These calculated values have been blurred a little, so none is exact

The (Li_Al–Ca_Al) defect complex in aluminum nitride was studied in approximate HSE, where its (2-/3-) triple acceptor level above the valence band equals 2.56 eV.

The (Sr_Hf–N_O) defect complex in hafnium oxide (space group Pca21) was studied in approximate HSE, where its (2-/3-) triple acceptor level above the valence band equals 2.98 eV.